Approximate values from a learned model for materials that may not exist (not first-principles results):

[ML-HSE] Ca₂LiBiS₄ (Fmm2): electronic permittivity = 7.07
[ML-HSE] Ba₂TiO₃(TeO₃) (R3): electronic permittivity = 4.32
[ML-HSE] Pb₂VF₈ (C2/m): electronic permittivity = 2.91
[ML-r²SCAN] Li₄Ca₃Mo₇O₂₄ (P-1): electronic permittivity = 4.53
[ML-r2SCAN+U and HSE06] Sr3YNi3PO10 (C2/m): electronic permittivity = 3.84
[ML-HSE] Ba2CaZr2O7 (P-1): electronic permittivity = 3.95
[ML-r2SCANh] Fe2P2Se3O17 (P21/c): electronic permittivity = 3.14
[ML-r2SCAN and r2SCAN+rVV10] ordered CsPrTe₁.₇₅Se₀.₂₅ (P-1): electronic permittivity = 5.79
[ML-r2SCAN and r2SCAN+rVV10] KLuZnS3 (Cmcm): electronic permittivity = 4.54
[ML-r²SCAN] Mg₃MnTe₄ (P-3m1): electronic permittivity = 8.2
[ML-HSE] Eu₃Tl₂I₆Cl₂ (P2₁): electronic permittivity = 3.92
[ML-r²SCAN] Zn₃GaAs₃ (Pnma): electronic permittivity by r2SCAN = 16.1
[ML-HSE06, on the structure from r2SCAN+rVV10] barium orthotitanate (Ba₂TiO₄) (Ama2): electronic permittivity in HSE06 = 3.53
[ML-HSE] FrRbGeCl₄ (C2/m): electronic permittivity = 2.91
[ML-r²SCAN] Na4ZnO3 (Cc): electronic permittivity by r2SCAN = 3.04
[ML-r²SCAN] CaSiTeAs₄O₁₆ (P2/c): electronic permittivity = 3.28
[ML-r²SCAN] Ba4In7As7Se15S17 (C2): electronic permittivity by r2SCAN = 5.84
[ML-HSE] BaIn₂P₂ (P6₃/mmc): electronic permittivity = 10.4
[ML-r2SCAN and r2SCAN+rVV10] LiClO₄·3H₂O (P6₃mc): electronic permittivity = 2.24
[ML-r²SCAN] Sr₆SbP₂I₃ (C2/m): electronic permittivity by r2SCAN = 5.36
[ML-r²SCAN] Zn2Si4PtO12 (P213): electronic permittivity = 3.09
[ML-r2SCAN+U and HSE06] BaLa₂NiO₅ (Immm): electronic permittivity = 4.27
[ML-r2SCAN and r2SCAN+rVV10] Sr₂SnSb₂ (Cmc2₁): electronic permittivity = 13.0
[ML-HSE] Cs₂SBr₆ (Fm-3m): electronic permittivity = 4.17
[ML-r2SCAN+rVV10 and PBEsol] Cs₂Y₆N₂Se₇ (C2/m): electronic permittivity = 6.06
[ML-r2SCAN and r2SCAN+rVV10] Ba2NdTa2Al3O13 (Pm): electronic permittivity = 4.15
[ML-HSE] ScPuO4 (R-3m): electronic permittivity = 5.87
[ML-r²SCAN] MgBe₄TeSe₄ (Cc): electronic permittivity by r2SCAN = 5.54
[ML-HSE] NiAuF₅ (C2/c): electronic permittivity = 2.72
[ML-r2SCANh] B₇AsO₁₂ (P2₁3): electronic permittivity = 2.25
[ML-r²SCAN] Na₂Pb₂O₅ (Pbcn): electronic permittivity = 4.68
[ML-r²SCAN] Rb2Ti2AlGe6O13 (R3): electronic permittivity by r2SCAN = 3.97